# Values estimated by a neural network for possibly hypothetical materials (not calculations)

With ML-r2SCAN, quasi-harmonic to first order, we obtain for BaLaB3O7 [Cmm2] an αV/3 at 300 K (r2SCAN) of 7.5 10⁻⁶/K. Calculations on hexagonal OsTa2 [P63/mmc, No. 194] with ML-r2SCAN+rVV10, quasi-harmonic to first order yield an αV/3 at 300 K (r2SCAN) of 5.1 10⁻⁶/K. With ML-r2SCAN, quasi-harmonic to first order, we obtain for monoclinic AuGa12PdThY6 [C2, No. 5] an αV/3 at 300 K (r2SCAN) of 13.0 10⁻⁶/K. Calculations on Ba6Y2Al4O15 [C2] with ML-r2SCAN, quasi-harmonic to first order yield an αV/3 at 300 K (r2SCAN) of 9.9 10⁻⁶/K. Calculations on BeCd4Sn3O11 [P21212] with ML-r2SCAN, quasi-harmonic to first order yield an αV/3 at 300 K (r2SCAN) of 7.0 10⁻⁶/K. Calculations on monoclinic Dy3InPd13ScSi9 [P2/m, No. 10] with ML-DFT (r2SCAN) yield an αV/3 at 300 K of 11.4 10⁻⁶/K. With ML-DFT (r2SCAN), we obtain for rhombohedral Al4C6Ti3 [R-3m, No. 166] an αV/3 at 300 K of 6.9 10⁻⁶/K. With ML-DFT (r2SCAN), we obtain for cubic CrIr3 [Pm-3m, No. 221] an αV/3 at 300 K of 7.2 10⁻⁶/K. With ML-r2SCAN, quasi-harmonic to first order, we obtain for triclinic Ba3N8O8Si8Sr [P1, No. 1] an αV/3 at 300 K (r2SCAN) of 6.3 10⁻⁶/K. With ML-DFT (r2SCAN), we obtain for cubic Be3Se4Zn [P-43m, No. 215] an αV/3 at 300 K of 7.9 10⁻⁶/K. Calculations on orthorhombic Al9MoO6Te7 [Pnnm, No. 58] with ML-r2SCAN+rVV10, quasi-harmonic to first order yield an αV/3 at 300 K (r2SCAN) of 7.0 10⁻⁶/K. With ML-r2SCAN+rVV10, quasi-harmonic to first order, we obtain for Te2S3 [Cmmm] an αV/3 at 300 K (r2SCAN) of 21.2 10⁻⁶/K. With ML-r2SCAN, quasi-harmonic to first order, we obtain for tetragonal Au2BaCl6I2 [P-4m2, No. 115] an αV/3 at 300 K (r2SCAN) of 28.4 10⁻⁶/K. Calculations on monoclinic C16CaZn2 [Cm, No. 8] with ML-r2SCAN, quasi-harmonic to first order yield an αV/3 at 300 K (r2SCAN) of 5.8 10⁻⁶/K. Calculations on orthorhombic CoMn2S4 [Imma, No. 74] with ML-r2SCAN, quasi-harmonic to first order yield an αV/3 at 300 K (r2SCAN) of 9.9 10⁻⁶/K. Calculations on monoclinic Al2CaS6Si [C2/m, No. 12] with ML-r2SCAN+rVV10, quasi-harmonic to first order yield an αV/3 at 300 K (r2SCAN) of 11.5 10⁻⁶/K. With ML-DFT (r2SCAN), we obtain for tetragonal B2Cr5Ge [I4/mcm, No. 140] an αV/3 at 300 K of 10.3 10⁻⁶/K. With ML-r2SCAN, quasi-harmonic to first order, we obtain for rhombohedral CoCuTe6 [R-3, No. 148] an αV/3 at 300 K (r2SCAN) of 15.8 10⁻⁶/K. Calculations on tetragonal HfMn2O6 [P42/mnm, No. 136] with ML-r2SCAN, quasi-harmonic to first order yield an αV/3 at 300 K (r2SCAN) of 4.4 10⁻⁶/K. Calculations on monoclinic HINiO [C2/m, No. 12] with ML-r2SCAN+rVV10, quasi-harmonic to first order yield an αV/3 at 300 K (r2SCAN) of 18.0 10⁻⁶/K. With ML-DFT (r2SCAN), we obtain for VTaO5 [P212121] an αV/3 at 300 K of 6.3 10⁻⁶/K. Calculations on hexagonal NaNi6Sb3Sr2 [P63/mmc, No. 194] with ML-r2SCAN, quasi-harmonic to first order yield an αV/3 at 300 K (r2SCAN) of 15.1 10⁻⁶/K. With ML-r2SCAN, quasi-harmonic to first order, we obtain for monoclinic CdO7PdSn2 [C2, No. 5] an αV/3 at 300 K (r2SCAN) of 5.2 10⁻⁶/K. With ML-r2SCAN, quasi-harmonic to first order, we obtain for orthorhombic B2CoCr [Pmn21, No. 31] an αV/3 at 300 K (r2SCAN) of 7.4 10⁻⁶/K. Calculations on triclinic Al2GeMg5N8Zn2 [P-1, No. 2] with ML-DFT (r2SCAN) yield an αV/3 at 300 K of 7.0 10⁻⁶/K. With ML-DFT (r2SCAN), we obtain for Co5Si8NiIrPd3 [R-3m] an αV/3 at 300 K of 10.2 10⁻⁶/K. With ML-r2SCAN, quasi-harmonic to first order, we obtain for orthorhombic AgAs2O6 [P212121, No. 19] an αV/3 at 300 K (r2SCAN) of 7.1 10⁻⁶/K. With ML-r2SCAN, quasi-harmonic to first order, we obtain for cubic CoLaMn3Sc [P213, No. 198] an αV/3 at 300 K (r2SCAN) of 13.3 10⁻⁶/K. With ML-r2SCAN, quasi-harmonic to first order, we obtain for CaYGaSe4 [Pnma] an αV/3 at 300 K (r2SCAN) of 9.2 10⁻⁶/K. With ML-DFT (r2SCAN), we obtain for orthorhombic Cu3O7Sr2Y [Pmmm, No. 47] an αV/3 at 300 K of 13.4 10⁻⁶/K. With ML-r2SCAN, quasi-harmonic to first order, we obtain for trigonal C27Hf26Pr [P-3m1, No. 164] an αV/3 at 300 K (r2SCAN) of 5.7 10⁻⁶/K. With ML-r2SCAN, quasi-harmonic to first order, we obtain for Ca2In2O4(O2) [Amm2] an αV/3 at 300 K (r2SCAN) of 9.3 10⁻⁶/K.